Within ML-r2SCAN, PtTi6S12 (C2/m) is found to have a luminous transmittance of a 10 nm thick film of 41.5 %.
Within ML-r2SCAN, IrMgGe2 (#11) is found to have a luminous transmittance of a 10 nm thick film of 26.3 %.
Ag6Te2Pd13 (#123) was studied in ML-r2SCAN, where its luminous transmittance of a 10 nm thick film equals 27.1 %.
Within ML-r2SCAN, Mg3Cu3As6IrRh3 (Pmmm) is found to have a luminous transmittance of a 10 nm thick film of 32.0 %.
Within ML-r2SCAN, Sc4AsTh3 (#139) is found to have a luminous transmittance of a 10 nm thick film of 24.0 %.
Within ML-r2SCAN, ThRh2Sn (I4/mmm) is found to have a luminous transmittance of a 10 nm thick film of 23.1 %.
Pt2PdBa6 (#164) was studied in ML-r2SCAN+rVV10, where its luminous transmittance of a 10 nm thick film equals 56.8 %.
PtPd8Ni3Zr2Lu6 (#127) was studied in ML-r2SCAN, where its luminous transmittance of a 10 nm thick film equals 26.8 %.
Within ML-r2SCAN, AgNi3Al2As4 (#115) is found to have a luminous transmittance of a 10 nm thick film of 26.0 %.
Sn2Li9Y3 (#71) was studied in ML-r2SCAN, where its luminous transmittance of a 10 nm thick film equals 36.8 %.
Within ML-r2SCAN, Ca3Ga2Ge2 (Immm) is found to have a luminous transmittance of a 10 nm thick film of 26.3 %.
Y12Zn2In9CuRu3 (P2/m) was studied in ML-r2SCAN, where its luminous transmittance of a 10 nm thick film equals 23.7 %.
Within ML-r2SCAN, InPu4C2Te (#187) is found to have a luminous transmittance of a 10 nm thick film of 34.0 %.
Within ML-r2SCAN, Sc4CAs2N (#166) is found to have a luminous transmittance of a 10 nm thick film of 39.3 %.
ZnCu5Ca6 (#71) was studied in ML-r2SCAN, where its luminous transmittance of a 10 nm thick film equals 46.2 %.
Sr3MgCu4 (P4/mmm) was studied in ML-r2SCAN, where its luminous transmittance of a 10 nm thick film equals 41.8 %.
In3IrV12 (#47) was studied in ML-r2SCAN, where its luminous transmittance of a 10 nm thick film equals 16.4 %.
Au2Zr2Mg (#127) was studied in ML-r2SCAN, where its luminous transmittance of a 10 nm thick film equals 23.9 %.
Within ML-r2SCAN, Hf4SnC2 (Cmcm) is found to have a luminous transmittance of a 10 nm thick film of 32.4 %.
RhTi3Ge2 (#194) was studied in ML-r2SCAN, where its luminous transmittance of a 10 nm thick film equals 22.8 %.
Ba3Ag4Sb4 (Immm) was studied in ML-r2SCAN+rVV10, where its luminous transmittance of a 10 nm thick film equals 26.1 %.
Within ML-r2SCAN, ThNbZn (C2/m) is found to have a luminous transmittance of a 10 nm thick film of 16.5 %.
Within ML-r2SCAN, Sc4Ir2Pd (P21/c) is found to have a luminous transmittance of a 10 nm thick film of 29.9 %.
Within ML-r2SCAN, Ga4Sr2Ge3Si (#115) is found to have a luminous transmittance of a 10 nm thick film of 18.1 %.